Machine-learning estimates, not calculations

Crystal & Theory & Remark & Work of separation [J/m²] \\
\hline
film of dicobalt boride (101) [I4/mcm] on gold(I) iodide (001) [P4$_{2}$/ncm] & ML-estimated r2SCAN+rVV10 & this method failed a lab check: work of separation & 0.8 \\
film of platinum(111) [Fm$\bar{3}$m] on NiMnSb(110) [F$\bar{4}$3m] & ML-estimated r2SCAN+rVV10 & - & 3.6 \\
P4/mmm PdHg(101) on Fm-3m Rh(111) & ML-estimated r2SCAN+rVV10 & - & 3.1 \\
film of ruthenium(10$\bar{1}$0) [P6$_{3}$/mmc] on barium zinc fluoride (010) [Cmc2$_{1}$] & ML-estimated r2SCAN+rVV10 & this method failed a lab check: work of separation & 0.6 \\
film of Zr$_{3}$AlN(010) [Cmcm] on calcium cyanamide (11$\bar{2}$0) [R$\bar{3}$m] & ML-estimated r2SCAN+rVV10 & this method failed a lab check: work of separation & 1.3 \\
film of rubidium iodide (110) [Fm$\bar{3}$m] on gadolinium tantalate (001) [P2/c] & ML-estimated r2SCAN+rVV10 & - & 0.4 \\
film of thorium monotelluride (110) [Pm$\bar{3}$m] on praseodymium oxyselenide (01$\bar{1}$1) [P$\bar{3}$m1] & ML-estimated r2SCAN+rVV10 & this method failed a lab check: work of separation & 1.2 \\
P6222 TaGe2(10-10) on Aea2 Si2CN4(100) & ML-estimated r2SCAN+rVV10 & this method failed a lab check: work of separation & 2 \\
film of Y$_{5}$Ge$_{3}$(10$\bar{1}$0) [P6$_{3}$/mcm] on cesium fluoride (100) [Fm$\bar{3}$m] & ML-estimated r2SCAN+rVV10 & this method failed a lab check: work of separation & 1 \\
film of sodium iodide (110) [Fm$\bar{3}$m] on BaB$_{2}$Se$_{6}$(001) [Cmce] & ML-estimated r2SCAN+rVV10 & - & 0.3 \\
film of trinickel diselenide (10$\bar{1}$1) [R32] on aluminum arsenide (110) [F$\bar{4}$3m] & ML-estimated r2SCAN+rVV10 & this method failed a lab check: work of separation & 0.8 \\
film of magnesium diboride (10$\bar{1}$1) [P6/mmm] on lithium telluride (111) [Fm$\bar{3}$m] & ML-estimated r2SCAN+rVV10 & this method failed a lab check: work of separation & 0.6 \\
film of ScPt(110) [Pm$\bar{3}$m] on thallium(10$\bar{1}$0) [P6$_{3}$/mmc] & ML-estimated r2SCAN+rVV10 & - & 1.4 \\
zirconium(0001)/Ti-terminated tetragonal perovskite-type lead titanate (100) interface & ML-estimated r2SCAN+rVV10 & this method failed a lab check: a work of adhesion's change between two substrates & 3.2 \\
film of silver(110) [Fm$\bar{3}$m] on titanium disilicide (010) [Fddd] & ML-estimated r2SCAN+rVV10 & - & 1.9 \\
I4/mmm In(001) on P21/m TaS3(10-2) & ML-estimated r2SCAN+rVV10 & - & 0.4 \\
lithium(110)/O-terminated delafossite-type PtCoO$_{2}$(01$\bar{1}$1) interface & ML-estimated r2SCAN+rVV10 & this method has passed no lab check, and failed one on pairs that react & 3.5 \\
film of Pd$_{7}$Se$_{4}$(010) [P2$_{1}$2$_{1}$2] on ThIr$_{5}$(10$\bar{1}$0) [P6/mmm] & ML-estimated r2SCAN+rVV10 & - & 3.1 \\
film of tantalum diboride (0001) [P6/mmm] on copper indium telluride (103) [I$\bar{4}$2d] & ML-estimated r2SCAN+rVV10 & this method failed a lab check: work of separation & 2.8 \\
yttrium(0001)/thortveitite-type scandium disilicate (110) interface & ML-estimated r2SCAN+rVV10 & this method failed a lab check: a work of adhesion's change between two substrates & 1.6 \\
Pm-3n V3Si(111) on Im-3m Li(111) & ML-estimated r2SCAN+rVV10 & - & 2.1 \\
film of germanium dioxide (10$\bar{1}$0) [P3$_{1}$21] on sodium chloride (110) [Fm$\bar{3}$m] & ML-estimated r2SCAN+rVV10 & - & 1.1 \\
film of indium(001) [I4/mmm] on zinc monoarsenide (100) [Pbca] & ML-estimated r2SCAN+rVV10 & this method failed a lab check: work of separation & 0.8 \\
film of terbium arsenate (100) [I4$_{1}$/amd] on indium arsenide (110) [F$\bar{4}$3m] & ML-estimated r2SCAN+rVV10 & - & 0.5 \\
film of cobalt(10$\bar{1}$0) [P6$_{3}$/mmc] on Co$_{2}$FeAl(100) [Fm$\bar{3}$m] & ML-estimated r2SCAN+rVV10 & - & 4.4 \\
film of zirconium trialuminide (101) [I4/mmm] on Ti$_{5}$Se$_{4}$(100) [I4/m] & ML-estimated r2SCAN+rVV10 & - & 1.3 \\
Pnma LaRhO3(100) on Pmc21 ScAlN2(110) [wurtzite (10-10)] & ML-estimated r2SCAN+rVV10 & - & 1.9 \\
film of SrHg(100) [Pm$\bar{3}$m] on ScRh$_{3}$(111) [Pm$\bar{3}$m] & ML-estimated r2SCAN+rVV10 & - & 2.3 \\
R-3m RbLuO2(0001) on P4/nmm SnO(001) & ML-estimated r2SCAN+rVV10 & - & 0.2 \\
I41/amd HfSiO4(110) on Fm-3m CsH(100) & ML-estimated r2SCAN+rVV10 & - & 0.3 \\
film of BaMoO$_{3}$(100) [Pm$\bar{3}$m] on strontium disulfide (112) [I4/mcm] & ML-estimated r2SCAN+rVV10 & this method failed a lab check: work of separation & 1.7 \\
film of niobium disilicide (10$\bar{1}$0) [P6$_{2}$22] on silver metagermanate (011) [P2$_{1}$2$_{1}$2$_{1}$] & ML-estimated r2SCAN+rVV10 & this method failed a lab check: work of separation & 2.8 \\